Neural-network predictions for known or invented materials (not first-principles results).

[ML-DFT-r2SCAN] Co [P63/mmc], dilute Pd solute: heat of solution from its element = 0.40 eV